monoclinic Tl<sub>4</sub>GeS<sub>4</sub> (Cc) was studied in ML-r2SCAN and r2SCAN+rVV10, where its static ε<sub>r</sub> equals 25.5.
garnet-type Cd<sub>3</sub>Sc<sub>2</sub>Ge<sub>3</sub>O<sub>12</sub> was studied in ML-r2SCAN, where its shear modulus equals 60 GPa.
A Cu<sub>Cd</sub> center in tetragonal CdZnSi<sub>2</sub>P<sub>4</sub> (I-4) (in the growth that favours it most) was studied in ML-r2SCAN with HSE06 band edges (remark: further charges may be stable), where its ΔH<sub>f</sub> (E<sub>F</sub> = E<sub>VBM</sub> + E<sub>g</sub>/2) equals 0.17 eV.
amorphous La62Se38 oxide was studied in ML-r2SCAN (remark: a learned potential made the glass), where its static dielectric constant equals 17.0.